## (100)-oriented Nd<sub>3</sub>Ni<sub>2</sub>In<sub>3</sub> surface in No. 12
ML-DFT-r2SCAN results
WF: 3.27 eV

## ML tungsten disulfide contacted by tantalum carbide (100)
ML-r²SCAN+rVV10 with HSE06 band edges results
remark: this method failed a lab check
n-SBH: 0.22 eV

## (113)-oriented Pt<sub>3</sub>Cu<sub>4</sub>Zn surface in No. 47
ML-DFT-r2SCAN results
surface energy σ: 1.64 J/m²

## CsRh3O6 in Cmcm
ML-DFT-r2SCAN results
bulk elastic modulus: 56 GPa

## (110)-oriented IrPdGe<sub>2</sub> surface in No. 31
ML-r²SCAN+rVV10 results
surface energy σ: 1.72 J/m²

## NbPt<sub>2</sub>/indium phosphide (110) contact
ML-DFT-r2SCAN results
interfacial energy: 0.82 J/m²

## Fr<sub>3</sub>Cs<sub>2</sub>Ba<sub>10</sub>Nb<sub>15</sub>O<sub>50</sub> in No. 123
ML-DFT-r2SCAN results
high-frequency dielectric constant: 4.45

## Y<sub>2</sub>Tl<sub>2</sub>CrAgS<sub>6</sub> in No. 2
ML-DFT-HSE06 results
high-frequency dielectric constant: 7.41

## melt-quenched amorphous Ge–Sb–Se–S (17 at.% Ge, 51 at.% Sb, 6 at.% Se and 26 at.% S)
ML-r²SCAN+rVV10 results
remark: a learned potential made the glass
material density: 5.05 g/cm^3

## film of barium(110) on antifluorite-type sodium oxide (111)
ML-r²SCAN+rVV10 with HSE06 band edges results
n-SBH: 0.66 eV

## CuMgBeAlS<sub>4</sub> in No. 82, V<sub>S</sub> migration, ion charge: -2, path: the easiest
ML-r²SCAN+rVV10 on a learned potential's paths results
diffusion energy barrier: 1.16 eV

## LiIn2AsTe2 in I-4m2, (100) surface, from the bulk band edges
ML-r²SCAN+rVV10 results
valence band maximum below the vacuum level: 5.32 eV

## Ba<sub>2</sub>(O<sub>3</sub>)(SeO<sub>4</sub>) in No. 31
ML-r²SCAN+U results
conduction-band effective mass: 1.61 m0

## (110)-oriented CaMgF<sub>4</sub> surface in No. 36, from the bulk band edges
ML-DFT-r2SCAN results
valence band maximum below the vacuum level: 8.44 eV

## Co2GeO4 in I-42d
ML-r²SCAN, quasi-harmonic to first order results
mean linear thermal expansion coefficient at 300 K from r2SCAN: 2.8 ppm/°C

## MnOs in No. 221
ML-DFT-r2SCAN results
modulus of rigidity (G): 140 GPa

## a-La–Zr–Ta–Cu (40 at.% La, 37 at.% Zr, 15 at.% Ta and 8 at.% Cu)
ML-DFT-r2SCAN results
remark: a learned potential made the glass; the modulus is about 15% above a fully relaxed glass's
elastic modulus (E): 40.6 GPa

## film of CuAu(101) on Mo-ended A15-type trimolybdenum silicide (001)
ML-r²SCAN+rVV10 results
remark: this method failed a lab check
interface separation energy: 3.11 J/m²

## ML lead iodide contacted by ruthenium aluminide (110)
ML-r²SCAN+rVV10 with HSE06 band edges results
remark: this method failed a lab check
n-SBH: 0.72 eV

## monoclinic germanium disulfide (001)/hexagonal molybdenum diselenide (0001) junction, coincidence cell 2
ML-r²SCAN+rVV10 with HSE06 band edges results
VBM of GeS<sub>2</sub> relative to MoSe<sub>2</sub>: -1.86 eV

## K<sub>5</sub>AuO<sub>2</sub>Br<sub>2</sub> in No. 146
ML-r²SCAN+U results
conduction-band effective mass: 0.74 m0

## (11-20)-oriented Sr<sub>3</sub>Rh(CN)<sub>3</sub> surface in No. 176, from the bulk band edges
ML-DFT-r2SCAN results
valence band maximum below the vacuum level: 2.17 eV

## (001)-oriented Li<sub>3</sub>GaS<sub>3</sub> surface in No. 14, from the bulk band edges
ML-DFT-HSE06 results
valence band maximum below the vacuum level: 6.36 eV

## barium disilicate in No. 15, substitutional gallium on the silicon site, at the chemical potential limit most favorable to the defect
ML-r²SCAN with HSE06 band edges results
remark: further charges may be stable
ΔH<sub>f</sub> (E<sub>F</sub> = E<sub>VBM</sub> + E<sub>g</sub>/2): 0.77 eV